# A fitted model's guesses for known or invented materials (not first-principles results)

ML-r2SCAN+rVV10 gives Ba₂HfZn in P6₃/mmc an elastic anisotropy (universal index) of 3. ML-r2SCAN gives Sr₈Gd₂Y₇Nb₇Zn₇O₄₆ in P1̄ an elastic anisotropy (universal index) of 0.15. ML-r2SCAN+rVV10 predicts that Sr₅Sb₂OTe in P4/mmm has an elastic anisotropy (universal index) of 0.3. ML-r2SCAN gives Cr₅Te₆O₂ in C2/m an elastic anisotropy (universal index) of 1.0. ML-r2SCAN predicts that Y4PdCu2Zn in R-3m has an elastic anisotropy (universal index) of 0.05. ML-r2SCAN+U gives Na5CrAs2W14O51 in I-4m2 an elastic anisotropy (universal index) of 1.1. ML-r2SCAN predicts that Sc₆BiAs₂Al₃ in C2/m has an elastic anisotropy (universal index) of 1.4. ML-r2SCAN+rVV10 gives Sr₂P₇I in P2₁/m an elastic anisotropy (universal index) of 1.3.